Predictions of a model fitted to DFT for known or invented materials (not first-principles results):

Calculations on CaCuRu₉Au (space group Fd3̄m, cubic) with ML-r2SCAN meta-GGA yield a lightness (L*) of 88.
Calculations on Ba2Pt15Sr2 (space group R-3m) with ML-r2SCAN meta-GGA yield a lightness (L*) of 81.
With ML-r2SCAN meta-GGA, we obtain for La₄Zn₆Ga₄Ni₄Au₃ (space group P4̄m2, tetragonal) a lightness (L*) of 81.
With ML-r2SCAN meta-GGA, we obtain for FeTi₇ (space group Fmmm, orthorhombic) a lightness (L*) of 78.
Calculations on Hf₂CuB₂ (space group Cmmm, orthorhombic) with ML-r2SCAN meta-GGA yield a lightness (L*) of 68.
With ML-r2SCAN meta-GGA, we obtain for SrZr₆Sb₂ (space group P6̄2m, hexagonal) a lightness (L*) of 77.
Calculations on InTi₂Re₃ (space group P4/mmm, tetragonal) with ML-r2SCAN meta-GGA yield a lightness (L*) of 77.
With ML-r2SCAN meta-GGA, we obtain for Y₂AsSb (space group R3̄m, rhombohedral) a lightness (L*) of 67.
With ML-r²SCAN+rVV10, we obtain for Zr₃Tl₂InTe₁₈ (space group P222, orthorhombic) a lightness (L*) of 74.
With ML-r2SCAN meta-GGA, we obtain for CoIr₂Pt (space group P4/mmm, tetragonal) a lightness (L*) of 89.
Calculations on Ni₂Tl₂Ga (space group Cmcm, orthorhombic) with ML-r2SCAN meta-GGA yield a lightness (L*) of 79.
Calculations on CaMgPdAu (space group F4̄3m, cubic) with ML-r2SCAN meta-GGA yield a lightness (L*) of 91.
Calculations on SrAg₄Ga₂ (space group Cmmm, orthorhombic) with ML-r2SCAN meta-GGA yield a lightness (L*) of 84.
Calculations on FeNi₆Al (space group P4/mmm, tetragonal) with ML-r2SCAN meta-GGA yield a lightness (L*) of 86.
Calculations on Y₃HoGaSe₃ (space group P3m1, trigonal) with ML-r2SCAN meta-GGA yield a lightness (L*) of 67.
Calculations on Ca₂Cu₄SnSi₃ (space group P4̄m2, tetragonal) with ML-r2SCAN meta-GGA yield a lightness (L*) of 75.